Estimated by a model fitted to DFT

Crystal; Method; Remark; Work of separation [J/m2]
cubic YMg(100) on top of cubic InAs(100); ML-r²SCAN+rVV10; this method failed a lab check: work of separation; 2.96
P21/c MoO2(100) on R-3c NaNO3(0001); ML-r²SCAN+rVV10; this method failed a lab check: work of separation; 0.91